Task: estimate the ML-r²SCAN result for a-Hf–Zr–O–N (24.3 at.% Hf, 12 at.% Zr, 45.9 at.% O and 17.8 at.% N) (remark: a learned potential made the glass).
Answer: static dielectric constant 24.5

Q: What does ML-r²SCAN give for a-TeO (atomic ratio Te:O = 97:3, ρ = 2.232 g/cm³) (remark: a learned potential made the glass)?
A: The static dielectric constant is 35.7.

Task: estimate the ML-r²SCAN result for a-Si–B–Mg–O–N (19.8 at.% Si, 12.9 at.% B, 7.7 at.% Mg, 45.9 at.% O and 13.7 at.% N) (remark: a learned potential made the glass).
Answer: static dielectric constant 5.70

Task: estimate the ML-r²SCAN result for amorphous Si38La28Al26P8 oxide (remark: a learned potential made the glass).
Answer: static dielectric constant 10.1